Estimates from a network trained on simulations for real and hypothetical materials (not calculations):

CoAsO4 (Imma) | ML-r2SCAN+U (remark: without LO-TO splitting) | maximum zone-center phonon frequency (no LO-TO splitting) 877 cm^-1
α-ZnAl2S4(100) grown on cubic Rb2PtCl6(100) | ML-r2SCAN+rVV10 with HSE06 band edges | valence-band edge of ZnAl2S4 above that of Rb2PtCl6 0.0 eV
chalcopyrite MgGeAs2(110) grown on tetragonal BaTiO3(110) | ML-r2SCAN+rVV10 with HSE06 band edges | valence-band edge of MgGeAs2 above that of BaTiO3 3.3 eV
Sc4AuPSe2 (No. 10), (111) surface plane | ML-RPBE | RPBE ΔE_ads(*H) -0.2 eV
AuGa3O6 (No. 87) | ML-r²SCAN | static ε_r 12
junction between KNb0.75Ta0.25O3 and PbTiO3 on a (001) BiInO3 substrate | an ML model of a dielectric-dependent hybrid with spin–orbit coupling (remark: this method failed a lab check) | valence-band edge of KTa0.25Nb0.75O3 above that of PbTiO3 -0.7 eV
GaSe monolayer contacted by PdTe2 | ML-r2SCAN+rVV10 with HSE06 band edges (remark: this method failed a lab check) | n-type Schottky barrier height 1.3 eV
InSbSe (No. 55) | ML-HSE | estimated band gap E_g 1.3 eV
SrTiO3/Ba0.5Pb0.5SnO3 on BaZr0.25Ti0.75O3(001) | an ML model of a dielectric-dependent hybrid with spin–orbit coupling (remark: this method failed a lab check) | conduction-band edge of Ba0.5Pb0.5SnO3 above that of SrTiO3 -0.5 eV
SrNdCu4 (No. 12), (001) surface plane | ML-r²SCAN | surface formation energy 0.6 J m-2
CuZn(110)/orthorhombic perovskite-type LaInO3(010) interface | ML-r2SCAN+rVV10 with HSE06 band edges | n-type Schottky barrier height 1.9 eV
RbMg2AsO4 (No. 121) | ML-r²SCAN | enthalpy of formation -2.1 eV atom⁻¹
Ga2MgGeP4 (No. 121) | ML-r2SCAN+rVV10 | estimated band gap E_g 1.6 eV
LiN2 (No. 194) | ML-HSE | estimated band gap E_g 0.0 eV
Mg2Ni4AgSi3 (No. 115) | ML-r²SCAN | bulk elastic modulus 133 GPa
InBi on AlN(000-1) | ML-r2SCAN with HSE06 band edges (remark: this method failed a lab check) | n-type Schottky barrier height 3.5 eV
Si7GeN8 (I41/amd) | ML-DD-r2SCANH with spin-orbit coupling | estimated band gap E_g 3.4 eV
Sr3SnO (No. 221), Va_Sn | ML-HSE (remark: further charges may be stable) | trap level E_t − E_v (1+/0) 0.2 eV
non-crystalline Se47Mg29Sb19Ag5 | ML-r2SCAN+rVV10 (remark: a learned potential made the glass) | E_form -0.7 eV atom⁻¹
MgSi2O5 (No. 2) | ML-r²SCAN | ion-clamped dielectric constant 2.8
Sc2O2Se (No. 164) | ML-r²SCAN | ion-clamped dielectric constant 6.5
MnSn3O8 (No. 166), (10-10) surface plane, from the bulk band edges | ML-r2SCAN+rVV10 | VBM depth below vacuum 7.7 eV
Mn3Ru2 (No. 139) | ML-r2SCAN+rVV10 | estimated band gap E_g 0.0 eV
amorphous Si91Rh9 oxide | ML-r²SCAN (remark: a learned potential made the glass) | E_form -2.8 eV atom⁻¹
Sn2Fe3Cr(MoO4)6 (No. 146) | ML-r2SCAN+U | effective hole mass 20 m_0
Mn3CuSnS7 (No. 173), Va_Cu^{×}, copper chemical potential at its upper limit | ML-r²SCAN | E_f 1.1 eV
non-crystalline TiO2-La2O3-BaO (molar ratio 57.5:19.8:22.8) | ML-r²SCAN (remark: a learned potential made the glass) | static relative permittivity ε_r 20
Mg8Zn7Cu8Rh8Au (No. 71) | ML-r²SCAN | estimated band gap E_g 0.0 eV
Sr3Ca3As2Au4 (No. 8) | ML-r²SCAN | Drude plasma energy ħΩ_p 1.7 eV
β-Al0.5Ga1.5O3/β-Al0.5In0.25Ga1.25O3 on β-Al1.25Ga0.75O3(001) | an ML model of a dielectric-dependent hybrid with spin–orbit coupling (remark: this method failed a lab check) | conduction-band edge of β-Al0.5In0.25Ga1.25O3 above that of β-Al0.5Ga1.5O3 -0.3 eV
CsNa3Pa4O12 (Im-3) | ML-r²SCAN | effective hole mass 1.5 m_0
PbZr0.75Sn0.25O3/La0.5Bi0.5Sc0.5In0.5O3 on KSbO3(001) | an ML model of a dielectric-dependent hybrid with spin–orbit coupling (remark: this method failed a lab check) | valence-band edge of PbZr0.75Sn0.25O3 above that of La0.5Bi0.5Sc0.5In0.5O3 -0.1 eV